ML estimates (not simulated directly)

Rh3HfTa2 (No. 164) was studied in ML-DFT (r2SCAN), where its imaginary part of the interband dielectric function at 0.5 eV equals 98.
Within ML-r2SCAN+rVV10 with HSE06 band edges, the trigonal BaMg2Sb2 (0001)/monoclinic zirconia (110) heterojunction, coincidence cell 2 is found to have a band offset CBM(BaMg2Sb2) − CBM(ZrO2) of -0.36 eV.
Rh2Pt5SnIn2Y3 (No. 10) was studied in ML-DFT (r2SCAN), where its solar absorptance α_s (opaque) equals 41.1 %.
V12Zn12Au3O34 (I4/m) was studied in ML-DFT (r2SCAN), where its spectral reflectance R(λ) at 450 nm equals 16.5 %.